a-Mg0.81Zr0.19O0.738N0.301 | ML-r2SCAN+rVV10 (remark: a learned potential made the glass) | mean coordination of the cations: 4.71
glassy Si29.5La2.7P1.3O66.4 | ML-r2SCAN+rVV10 (remark: a learned potential made the glass) | mean coordination of the cations: 4.15
a-(Al2O3)0.284(HfO2)0.312(Lu2O3)0.135(TiO2)0.27 | ML-r2SCAN+rVV10 (remark: a learned potential made the glass) | mean coordination of the cations: 5.50
a-(Ta2O5)0.279(TiO2)0.558(Y2O3)0.082(SnO2)0.082 | ML-r2SCAN+rVV10 (remark: a learned potential made the glass) | mean coordination of the cations: 5.83
amorphous Ta82Ga18 oxide | ML-r2SCAN+rVV10 (remark: a learned potential made the glass) | mean coordination of the cations: 5.40
glassy Zr26.7La8O65.3 | ML-r2SCAN+rVV10 (remark: a learned potential made the glass) | mean coordination of the cations: 6.62
a-(ZrO2)0.737(ZnO)0.147(Nb2O5)0.053(TeO2)0.063 | ML-r2SCAN+rVV10 (remark: a learned potential made the glass) | mean coordination of the cations: 6.07
amorphous Al86Si14 oxynitride with 29% N | ML-r2SCAN+rVV10 (remark: a learned potential made the glass) | mean coordination of the cations: 4.32
amorphous Ti64Ta30Mn6 oxide | ML-r2SCAN+rVV10 (remark: a learned potential made the glass) | mean coordination of the cations: 5.57
a-(Ta2O5)0.42(Bi2O3)0.37(Al2O3)0.11(Nb2O5)0.1 | ML-r2SCAN+rVV10 (remark: a learned potential made the glass) | mean coordination of the cations: 5.54
a-Mg0.53Y0.47O0.766N0.313 | ML-r2SCAN+rVV10 (remark: a learned potential made the glass) | mean coordination of the cations: 4.98
a-(In2O3)0.361(SnO2)0.327(ZnO)0.231(SiO2)0.082 | ML-r2SCAN+rVV10 (remark: a learned potential made the glass) | mean coordination of the cations: 5.39
amorphous Zr42Ti37Zn21 oxide | ML-r2SCAN+rVV10 (remark: a learned potential made the glass) | mean coordination of the cations: 5.81
a-(HfO2)0.876(Y2O3)0.09(Sc2O3)0.034 | ML-r2SCAN+rVV10 (remark: a learned potential made the glass) | mean coordination of the cations: 6.42
a-(Al2O3)0.331(B2O3)0.244(SiO2)0.425 | ML-r2SCAN+rVV10 (remark: a learned potential made the glass) | mean coordination of the cations: 3.84
amorphous Sn63In24Si7W6 oxide | ML-r2SCAN+rVV10 (remark: a learned potential made the glass) | mean coordination of the cations: 5.68
amorphous Fe46Si43La11 oxide | ML-r2SCAN+rVV10 (remark: a learned potential made the glass) | mean coordination of the cations: 4.70
a-Hf0.58Al0.32Ba0.1O1.079N0.441 | ML-r2SCAN+rVV10 (remark: a learned potential made the glass) | mean coordination of the cations: 5.56
a-(ZnO)0.658(La2O3)0.181(Nb2O5)0.161 | ML-r2SCAN+rVV10 (remark: a learned potential made the glass) | mean coordination of the cations: 5.42
amorphous Hf65Mg21Ir14 oxide | ML-r2SCAN+rVV10 (remark: a learned potential made the glass) | mean coordination of the cations: 5.92
a-(ZrO2)0.75(ZnO)0.25 | ML-r2SCAN+rVV10 (remark: a learned potential made the glass) | mean coordination of the cations: 6.01
a-(Sc2O3)0.437(Al2O3)0.244(HfO2)0.319 | ML-r2SCAN+rVV10 (remark: a learned potential made the glass) | mean coordination of the cations: 5.63
a-Hf0.59Zr0.27Mg0.08Sr0.06O1.697N0.108 | ML-r2SCAN+rVV10 (remark: a learned potential made the glass) | mean coordination of the cations: 6.27
a-(HfO2)0.684(Nb2O5)0.316 | ML-r2SCAN+rVV10 (remark: a learned potential made the glass) | mean coordination of the cations: 6.09